crystal	space group	case	theory	remark	result
amorphous Si26Ge15Se59	-	-	ML-r²SCAN with HSE06's shift	a learned potential made the glass; this method failed a lab check	predicted band gap energy by the Tauc method 1.85 eV
Ta₅Si₃ (110)/cubic HfO₂ (111) interface	-	-	ML-r²SCAN+rVV10 with HSE06 band edges	this method failed a lab check	Schottky barrier Φn 1.54 eV
VMg₅N₅	Pbcm	-	ML-r²SCAN	-	hole eff. mass 2.40 m_0
SnFe₆PO₁₃	Pbca	(011) facet	ML-r²SCAN+U+rVV10	-	ionization potential 6.11 eV
ZrC on Ge(001)	-	-	ML-r²SCAN with HSE06 band edges	this method failed a lab check	Schottky barrier Φn 0.41 eV
La3WO6Cl3	P63/m	N on O's site	an ML model of the study of a defect (r²SCAN, against HSE06's band edges)	further charges may be stable	E_f(defect) at EF = (EV + EC)/2 for the most favorable chemical potentials 1.92 eV
GaPd₂Mg₃Y₃	P6̄2m	-	ML-r²SCAN	-	predicted electronic band gap 0.00 eV
AlNiZr	P2/m	-	ML-r²SCAN	-	plasma energy ħω_p 3.47 eV
Nb₃Pb–ZnS (110) interface	-	-	ML-r²SCAN with HSE06 band edges	this method failed a lab check	Schottky barrier Φn 1.44 eV
BiOI (001)/MgO (100) interface	-	-	ML-r²SCAN+rVV10	this method failed a lab check	work of separation 0.29 J/m^2
Sc5Zr4O10	C2/m	(010) surface	ML-RPBE	-	energy of adsorption of CO (GGA-RPBE) -2.43 eV
HgₓMg₁₋ₓTe (x = 0.0625)/CdₓMg₁₋ₓTe (x = 0.5625) heterojunction grown on InP₀.₃₁₂₅Sb₀.₆₈₇₅(001)	-	-	ML-HSE06 with spin–orbit coupling	this method failed a lab check	valence band offset of Hg₀.₀₆₂₅Mg₀.₉₃₇₅Te with respect to Cd₀.₅₆₂₅Mg₀.₄₃₇₅Te -0.35 eV
Sn₂Hf₂O	P4/mmm	(100) facet	ML-r²SCAN	-	meta-GGA (r2SCAN) adsorption energy for *H -0.52 eV
IrSn–Si (111) interface, with segregated Se	-	-	ML-r²SCAN	-	interface energy per unit area -0.11 J/m^2
Ba₂ZrS₄ (001)/LaCrO₃ (001)	-	-	ML-r²SCAN+rVV10 with HSE06 band edges	-	valence band offset of Ba₂ZrS₄ with respect to LaCrO₃ 0.54 eV
In₀.₉₃₇₅Al₀.₀₆₂₅As₀.₉₃₇₅Sb₀.₀₆₂₅/AlSb heterojunction grown on GaSb(001)	-	-	ML-HSE06 with spin–orbit coupling	this method failed a lab check	valence band offset of In₀.₉₃₇₅Al₀.₀₆₂₅As₀.₉₃₇₅Sb₀.₀₆₂₅ with respect to AlSb -0.16 eV